formula; space group; method; remark; result
orthorhombic Ge1 S1 Se3 Zr1; Cmc2_1, no. 36; ML-HSE06 hybrid DFT; -; predicted E_gap 1.2 eV
Hg0.375Cd0.25Mg0.375S/InAsP (P fraction 0.375) heterojunction on a (001) In0.375Al0.625As substrate; -; ML-HSE06 + spin-orbit coupling; this method failed a lab check; conduction band offset ΔEc (positive if lower in the first layer) 0.0 eV